Properties predicted by machine learning for possibly hypothetical materials (not simulated directly):

* ZnAu<sub>4</sub>Ti (space group C2/m), neutral Au vacancy, Au-rich: ML-r2SCAN meta-GGA formation energy 0.9 eV
* SnMg<sub>2</sub>Se<sub>4</sub> (space group P2<sub>1</sub>3), neutral Se vacancy, Se-rich: ML-r²SCAN+rVV10 formation energy 1.7 eV
* Sb<sub>3</sub>OsAu (space group P6<sub>3</sub>/mmc), neutral Os vacancy, Os-rich: ML-r2SCAN meta-GGA formation energy 0.5 eV
* CoSc7Ga12 (space group R-3), neutral Ga vacancy, Ga-rich: ML-r²SCAN+rVV10 formation energy 1.1 eV
* FeMn<sub>5</sub>P<sub>6</sub>N<sub>12</sub> (space group P4/mmm), neutral N vacancy, N-rich: ML-r2SCAN meta-GGA formation energy 1.6 eV
* AgWSc<sub>2</sub> (space group Amm2), neutral W vacancy, W-rich: ML-r2SCAN meta-GGA formation energy 1.4 eV
* HfZr2TaN4 (space group P2/m), neutral N vacancy, N-rich: ML-r2SCAN meta-GGA formation energy 2.6 eV
* AlTb<sub>3</sub>C (space group Pm-3m), neutral Al vacancy, Al-rich: ML-r2SCAN meta-GGA formation energy 2.9 eV
* Cu6Bi5 (space group C2/c), neutral Cu vacancy, Cu-rich: ML-r2SCAN meta-GGA formation energy 0.0 eV
* Bi<sub>2</sub>GaSc (space group P6/mmm), neutral Ga vacancy, Ga-rich: ML-r²SCAN+rVV10 formation energy 0.4 eV
* InAu8 (space group I4/mmm), neutral In vacancy, In-rich: ML-r2SCAN meta-GGA formation energy 0.9 eV
* AuMg<sub>2</sub>Sc (space group Cmcm), neutral Sc vacancy, Sc-rich: ML-r2SCAN meta-GGA formation energy 2.2 eV
* sodium orthovanadate (space group I-42m), neutral O vacancy, O-rich: ML-r²SCAN+rVV10 formation energy 5.5 eV
* Cs9V21O40 (space group I-4), neutral O vacancy, O-rich: ML-r²SCAN+U formation energy 4.9 eV
* Pd<sub>2</sub>LaPr<sub>3</sub>Ge<sub>2</sub>O<sub>14</sub> (space group C2/m), neutral O vacancy, O-rich: ML-r2SCAN meta-GGA formation energy 2.0 eV
* TlSmW2O8 (space group C2/c), neutral O vacancy, O-rich: ML-r2SCAN meta-GGA formation energy 5.3 eV